| compound | space group | method | shear modulus [GPa] |
|---|---|---|---|
| Au8Sn3Bi3 intermetallic | #12 | ML-DFT (r2SCAN) | 15.3 |